Ga2GeTe in I-42d, (110) surface, from the bulk band edges
functional: ML-HSE06
VBM depth below vacuum: 4.96 eV

Sc2Ge3Se6 in R3m, neutral Ge vacancy, Ge-rich
functional: ML-r2SCAN+rVV10
energy of formation: 0.04 eV

LaPt₂–gallium nitride (0001) interface
functional: ML-r2SCAN with HSE06 band edges
remark: this method failed a lab check
φBn: 1.08 eV

rhombohedral In₃Al₃Te in R3̄, #148
functional: ML-r2SCAN
formation enthalpy: 0.02 eV per atom

tetragonal MgPd₄Ag₄ in I4/mmm, #139
functional: ML-r2SCAN
predicted energy band gap: 0.00 eV

ZrMn3B2 in P6/mmm, (10-10) surface
functional: ML-BEEF-vdW, on RPBE's structures
H adsorption energy (BEEF-vdW): -0.89 eV

β-(AlₓIn₁₋ₓ)₂O₃ (x = 0.75)/β-AlInₓGa₁₋ₓO₃ (x = 0.5) heterojunction (substrate: β-Al₀.₅Ga₁.₅O₃(2̄01))
functional: an ML model of a dielectric-dependent hybrid with spin–orbit coupling
remark: this method failed a lab check
VBO (first layer relative to the second layer): -0.28 eV

(061)-oriented orthorhombic BaPtSn₃ surface in Cmmm, #65
functional: ML-r2SCAN+rVV10
work function: 3.61 eV

Ca3Gd4MnNb2O14 in P42/nmc, at 300 K
functional: ML-r2SCAN+U
κ_lat without phonon-isotope scattering: 2.26 W m-1 K-1

F-43m InSb(100) on P63mc ZnO(11-20)
functional: ML-r2SCAN+rVV10
remark: this method failed a lab check
interfacial work of separation: 0.87 J m-2

orthorhombic TiRh₂ in Pnma, #62
functional: ML-r2SCAN
formation enthalpy: -0.78 eV per atom

trigonal YZrONS in P3m1, #156, Hᵢ
functional: ML-HSE06
remark: further charges may be stable
(0/+) defect level above the top of the valence band: 2.34 eV

tetragonal zinc fluoride (100) on cubic potassium bromide (110)
functional: ML-r2SCAN+rVV10
remark: this method failed a lab check
interfacial work of separation: 0.53 J m-2

non-crystalline Sn₅₁Ga₃₅Si₁₄ (at.%)
functional: ML-r2SCAN+rVV10
remark: a learned potential made the glass
material density: 5.68 g/cm³

monoclinic Sc₄SmTbNb₂N₈ in C2/m, #12
functional: ML-r2SCAN
bulk elastic modulus: 221 GPa

monoclinic ordered Ba₀.₇₅Sr₀.₂₅ScAgS₃ in P2₁/m, #11
functional: ML-GW (G0W0@r2SCAN)
predicted energy band gap: 2.21 eV